Estimated by a model fitted to DFT

## Cmcm CrB (021) on Fm-3m Pb (100)
surrogate r2SCAN+rVV10 results
work of separation per unit area: 2.58 J/m^2

## P6_3/mmc Nb4AlC3 (0001) on P4/mmm MnPt (001)
surrogate r2SCAN+rVV10 results
work of separation per unit area: 4.26 J/m^2

## P-4m2 AlInAs2 (100) [zincblende (110)] on Ima2 Sr2In2O5 (100)
surrogate r2SCAN+rVV10 results
work of separation per unit area: 2.65 J/m^2

## P6_3/mmc PdTe (10-10) on Fddd Ag2SeO4 (011)
surrogate r2SCAN+rVV10 results
remark: this method failed a lab check: work of separation
work of separation per unit area: 0.7 J/m^2

## I-4 BAsO4 (100) on P4_2/mmc PtS (001)
surrogate r2SCAN+rVV10 results
work of separation per unit area: 0.52 J/m^2

## Pm-3m PrCd(111) on P63/mmc ZrNi3(0001)
surrogate r2SCAN+rVV10 results
work of separation per unit area: 3.07 J/m^2

## Pm-3m SrMg(111) on Pm-3m RuAl(110)
surrogate r2SCAN+rVV10 results
work of separation per unit area: 2.4 J/m^2

## Pnma LaAsTe (001) on P-4m2 Si3Ge (112) [diamond structure (110)]
surrogate r2SCAN+rVV10 results
work of separation per unit area: 1.22 J/m^2

## P21/c MoO2(10-1) on Fm-3m Al(100)
surrogate r2SCAN+rVV10 results
work of separation per unit area: 2.85 J/m^2

## Im-3m Nb (100) on I4/mcm Zr2Ni (101)
surrogate r2SCAN+rVV10 results
work of separation per unit area: 3.85 J/m^2

## Cmc2_1 MoP2 (021) on R-3m YOF (0001)
surrogate r2SCAN+rVV10 results
remark: this method failed a lab check: work of separation
work of separation per unit area: 0.37 J/m^2

## P6_3/mmc Zr (0001) on P6_3/mmc CrSb (10-10)
surrogate r2SCAN+rVV10 results
work of separation per unit area: 3.01 J/m^2

## W (110)/Mo2N (101)
surrogate r2SCAN+rVV10 results
remark: this method has passed no lab check, and failed one on pairs that react
interface separation energy: 4.75 J/m^2

## P6_3/mmc Mg (10-10) on I4/mmm Sr2ZnN2 (110)
surrogate r2SCAN+rVV10 results
remark: this method failed a lab check: work of separation
work of separation per unit area: 1.14 J/m^2

## P6_3/mmc PtSb (10-10) on Fd-3m LaRu2 (100)
surrogate r2SCAN+rVV10 results
work of separation per unit area: 2.54 J/m^2

## Pm-3m SrTl (100) on P-3m1 SrMg2N2 (10-11)
surrogate r2SCAN+rVV10 results
remark: this method failed a lab check: work of separation
work of separation per unit area: 0.93 J/m^2

## P42/m La2Pd2O5(100) on P21/m PbTi3O7(001)
surrogate r2SCAN+rVV10 results
work of separation per unit area: 1.59 J/m^2

## Pm-3m Ca3SnO (110) on R-3c AlF3 (10-14)
surrogate r2SCAN+rVV10 results
work of separation per unit area: 1.08 J/m^2

## R32 Ni3S2 (01-12) on Pnma Cr3C2 (001)
surrogate r2SCAN+rVV10 results
work of separation per unit area: 3.79 J/m^2

## V (110)/MgSiN2 (100)
surrogate r2SCAN+rVV10 results
remark: this method failed its lab check
interface separation energy: 2.97 J/m^2

## Pm-3m BaNbO3 (110) on P6_3/mmc CrSb (10-10)
surrogate r2SCAN+rVV10 results
work of separation per unit area: 1.41 J/m^2

## Fm-3m Pb (110) on F-43m CuI (100)
surrogate r2SCAN+rVV10 results
remark: this method failed a lab check: work of separation
work of separation per unit area: 0.49 J/m^2

## I4/mcm Ta2Si(211) on R-3m B6As(10-11)
surrogate r2SCAN+rVV10 results
remark: this method failed a lab check: work of separation
work of separation per unit area: 3.48 J/m^2

## P-42_1c Pd4S (110) on Fm-3m SrO (100)
surrogate r2SCAN+rVV10 results
remark: this method failed a lab check: work of separation
work of separation per unit area: 1.48 J/m^2

## Im-3m Na(110) on P63/mmc Hf3Al3C5(0001)
surrogate r2SCAN+rVV10 results
work of separation per unit area: 1.03 J/m^2

## Cu3Au (111)/Si2N2O (110)
surrogate r2SCAN+rVV10 results
remark: this method failed its lab check
interface separation energy: 1.7 J/m^2

## F-43m ScPtSb (110) on Cmce Ba5Sb4 (201)
surrogate r2SCAN+rVV10 results
work of separation per unit area: 1.43 J/m^2

## P-3m1 Pr2O2S (0001) on R-3m RbDyO2 (10-14)
surrogate r2SCAN+rVV10 results
work of separation per unit area: 1.01 J/m^2

## P2_1/m ZrTe3 (10-1) on Fdd2 Sr3As4 (010)
surrogate r2SCAN+rVV10 results
remark: this method failed a lab check: work of separation
work of separation per unit area: 0.78 J/m^2

## I4/mcm Ta2Ni(101) on P42/mnm RuO2(110)
surrogate r2SCAN+rVV10 results
work of separation per unit area: 4.95 J/m^2

## Cmc2_1 MoP2 (010) on R-3m AgInO2 (01-12)
surrogate r2SCAN+rVV10 results
remark: this method failed a lab check: work of separation
work of separation per unit area: 1.3 J/m^2

## P6_3/mmc Nb2GaC (0001) on P-6m2 ZrTe (11-20)
surrogate r2SCAN+rVV10 results
work of separation per unit area: 2.74 J/m^2